## TiSn₂Au₃ (Cmc2₁)
ML-r2SCAN results
ΔEf: -0.23 eV per atom

## Ba₂SrHf₆Sb₉W₉ (R3m)
ML-PBEsol results
ΔEf: -0.37 eV per atom